ML estimates (not first-principles results).

| Compound | Space group | Case | Theory | Remark | Result |
|---|---|---|---|---|---|
| face-centered cubic Rh | - | dilute Au dopant | ML-r2SCAN | - | heat of solution ΔH<sub>sol</sub> from the pure element 0.79 eV |
| InAs (110) covered by HfPd<sub>3</sub> | - | - | ML-r2SCAN | - | interfacial energy 1.04 J m-2 |
| (13-1)-oriented Sn₄TeSeS₆ surface | C2/m | from the bulk band edges | ML-r2SCAN | - | ionization potential (IP) 6.13 eV |
| AgAl<sub>2</sub>AsTe<sub>2</sub> | I-4m2 | absolute temperature 300 K | ML-r2SCAN+rVV10 | - | κ<sub>L</sub> (isotopically pure) 2.56 W/(m·K) |
| Ba<sub>2</sub>AgGaO<sub>4</sub> | P4/mmm | - | ML-r2SCAN+U | without LO-TO splitting | top zone-centre optical mode 685 cm⁻¹ |
| monolayer MoS<sub>2</sub> covered by Ca<sub>0.7</sub>Ga<sub>0.3</sub>O<sub>0.99</sub>N<sub>0.11</sub> | - | - | ML-r2SCAN with hybrid band edges | a learned potential made the glass; this method failed a lab check | conduction band discontinuity (Ca<sub>0.7</sub>Ga<sub>0.3</sub>O<sub>0.99</sub>N<sub>0.11</sub> minus MoS<sub>2</sub>) 2.55 eV |
| enargite-type Cu<sub>3</sub>PSe<sub>4</sub> | - | P-site S (S<sub>P</sub>) | an ML model of the study of a defect (r2SCAN, against HSE06's band edges) | further charges may be stable | defect formation enthalpy at mid-gap E<sub>F</sub> under the growth conditions most favourable to the defect 1.78 eV |
| monolayer WSSe (Se side down) on an Y (0001) electrode | - | - | ML-r2SCAN+rVV10 with HSE06 band edges | this method failed a lab check | φ<sub>Bn</sub> 0.64 eV |
| glassy SiLaMgO<sub>x</sub> (Si:La:Mg = 71:18:11) | - | - | an ML model of a learned potential | - | density (d) 3.09 g/cm3 |
| Ta<sub>6</sub>Fe<sub>7</sub> μ phase | - | (10-17) surface | ML-r2SCAN+rVV10 | - | E<sub>vac</sub> − E<sub>F</sub> 4.26 eV |
| amorphous In38Ge32W16Zn14 oxide | - | - | ML-r2SCAN+rVV10 | a learned potential made the glass | mass per unit volume 5.93 g/cm3 |
| Ta<sub>2</sub>N (10-10)/AlInN<sub>2</sub> (010) [wurtzite (10-10)] | - | - | ML-r2SCAN+rVV10 | this method failed a lab check | W<sub>sep</sub> 3.20 J m-2 |